Estimates for ideal, clean interfaces

crystal & theory & remark & work per unit area to separate the interface into two free surfaces [J/m^2] \\
\hline
delafossite PtCoO2(0001)/fluorite ThO2(111) interface & ML-estimated r2SCAN+rVV10 & this method failed a lab check: work of separation & 2.5 \\
P6/mmm NdGa2(0001) on Pm-3m TiRu(111) & ML-estimated r2SCAN+rVV10 & - & 4.2 \\
tetragonal Pt3Ge(112)/tetragonal HgCdTe2(100) [zincblende (110)] interface & ML-estimated r2SCAN+rVV10 & this method failed a lab check: work of separation & 1.4 \\
orthorhombic BaCu2Se2(001)/tetragonal CuAlS2(110) interface & ML-estimated r2SCAN+rVV10 & - & 0.9 \\